# Neural-network predictions for materials that may not exist (not first-principles results)

amorphous Ge50Ti50 oxide
functional: ML-r²SCAN with HSE06's shift
remark: a learned potential made the glass; this method failed a lab check
predicted Tauc gap: 4.47 eV

Mg22.7Si9.7Hf6.1Ta2O59.4 glass
functional: ML-r²SCAN with HSE06's shift
remark: a learned potential made the glass; this method failed a lab check
predicted Tauc gap: 5.61 eV